Output of a DFT surrogate for real and hypothetical materials

We ran ML-DFT (r2SCAN) on rhombohedral SrNb2O11Ta2 (R-3m, rhombohedral) and found that its hole effective mass is 2.57 m0.
We ran ML-DFT (r2SCAN) on monoclinic CaSr3Sb2O9 (P21/c, monoclinic) and found that its hole effective mass is 6.8 m0.
We ran ML-DFT (r2SCAN) on hexagonal MoK2O3 (P63/mcm, hexagonal) and found that its hole effective mass is 2.88 m0.
When monoclinic RbBiSe2O8 (P21/c, monoclinic) is calculated with ML-DFT (r2SCAN), the hole effective mass is 5.0 m0.
We ran ML-r²SCAN+rVV10 on monoclinic LaICl2 (P21/m, monoclinic) and found that its hole effective mass is 1.68 m0.
When monoclinic ScNiCo2F8 (P2/m, monoclinic) is calculated with ML-r²SCAN+U, the hole effective mass is 23.4 m0.
We ran ML-DFT (r2SCAN) on rhombohedral Ba3As2O8 (R-3m, rhombohedral) and found that its hole effective mass is 4.2 m0.
When orthorhombic WMnYO6 (Pna21, orthorhombic) is calculated with ML-DFT (r2SCAN), the hole effective mass is 5.6 m0.
We ran ML-r²SCAN+rVV10 on orthorhombic Nb2H10C16O5F6 (Cmce, orthorhombic) and found that its hole effective mass is 4.8 m0.
We ran ML-r²SCAN+rVV10 on tetragonal C20H14FeO10 (I4/mmm, tetragonal) and found that its hole effective mass is 16.8 m0.
We ran ML-DFT (r2SCAN) on monoclinic ScCuGeSe3 (Pm, monoclinic) and found that its hole effective mass is 0.68 m0.
We ran ML-r²SCAN+U on SmAlGe2O7 (P21/c) and found that its hole effective mass is 5.1 m0.